Fe2SbHf4 (space group C2/m), (20-1) surface
functional: ML-r2SCAN+rVV10
work function Φ: 4.04 eV

amorphous As56Te27Se17 (at.%)
functional: ML-r2SCAN+rVV10
remark: a learned potential made the glass
modulus of elasticity in tension: 19.5 GPa

orthorhombic BaGeO3, N_O, in the growth limit that most favours this defect
functional: ML-r2SCAN with HSE06 band edges
remark: further charges may be stable
formation energy with the Fermi level at midgap: 2.52 eV

SrB4S7 (space group #31)
functional: ML-r2SCAN
modulus of elasticity in shear: 52 GPa

GaS4 (space group #9)
functional: ML-HSE06
predicted band gap: 2.64 eV

Ni3Ge deposited on CdTe(001)
functional: ML-r2SCAN
γ_int: 1.14 J m⁻²

RbTlGeSe2S (space group C2/m), Ge vacancy, in the growth that favours it most
functional: ML-r2SCAN with HSE06 band edges
remark: further charges may be stable
formation energy with the Fermi level at midgap: 1.29 eV

Sn2PdSe4 (space group #11)
functional: ML-r2SCAN+rVV10
predicted band gap: 0.00 eV

Cd0.625Zn0.375Se/Cd0.75Hg0.25Se grown on InP(110)
functional: ML-HSE06 with spin–orbit coupling
remark: this method failed a lab check
valence band offset E_v(Zn0.375Cd0.625Se) − E_v(Hg0.25Cd0.75Se): -0.31 eV

BaBe2S3 (space group #36)
functional: ML-r2SCAN
ε_∞ (r2SCAN): 4.88

Ca2Fe2TaN5 (space group #55), Ta_i
functional: ML-HSE06
remark: further charges may be stable
E(0/+) - E_VBM: 1.63 eV

Tl2CdPb2O6 (space group #9)
functional: ML-HSE06
predicted band gap: 1.78 eV

K5Bi4SbS10(0001) surface (space group #166)
functional: ML-r2SCAN+rVV10
IP: 2.70 eV

Sc2Sb deposited on H-terminated diamond(100)
functional: ML-r2SCAN with HSE06 band edges
remark: this method failed a lab check
n-type Schottky barrier: 4.71 eV

film of Mo3La on amorphous ZrO2, with 7 O/nm² at the interface
functional: ML-r2SCAN
remark: a learned potential made the glass; this method failed a lab check
effective work function (EWF): 3.59 eV

Mo (space group Im-3m), dilute P solute
functional: ML-r2SCAN
solution energy relative to the elemental solute: -0.04 eV

VInH2O4 (space group C2/m)
functional: ML-r2SCAN+rVV10
modulus of elasticity in shear: 44.5 GPa

RaCa (space group #63)
functional: ML-r2SCAN
modulus of elasticity in shear: 6.1 GPa

Mn (space group #225), isolated Ta solute atom
functional: ML-r2SCAN
solution energy relative to the elemental solute: -0.03 eV

MnRh6Sn5 (space group #65)
functional: ML-r2SCAN
predicted band gap: 0.00 eV

X1-Y2SiO5, S_O
functional: ML-r2SCAN with HSE06 band edges
remark: further charges may be stable
E(0/+) - E_VBM: 1.48 eV

P-4m2 Si3Ge(112) [diamond structure (110)] on R-3m TlSbTe2(10-11)
functional: ML-r2SCAN+rVV10 with HSE06 band edges
valence band offset E_v(Si3Ge) − E_v(TlSbTe2): -0.23 eV

CuGaS2(110) grown on Bi12SiO20(110)
functional: ML-r2SCAN+rVV10 with HSE06 band edges
valence band offset E_v(CuGaS2) − E_v(Bi12SiO20): 1.31 eV

LiNb6Ni2Ag (space group C2221), (011) surface
functional: ML-RPBE
OOH adsorption energy (RPBE): 1.99 eV